Approximate values from a learned model for known or invented materials

According to ML-r2SCAN, SrPdGa2 in P-3m1 has a universal anisotropy index of 1.5.
At the ML-r2SCAN level, Ni$_7$Ga in Fm$\bar{3}$m, #225 shows a universal anisotropy index of 1.0.
At the ML-r2SCAN level, Ca$_2$Rh$_4$PtN$_4$ in Fmmm, #69 shows a universal anisotropy index of 1.8.
According to ML-r2SCAN, Zr$_3$Ni$_2$CuAl$_3$ in P$\bar{6}$2m, #189 has a universal anisotropy index of 1.3.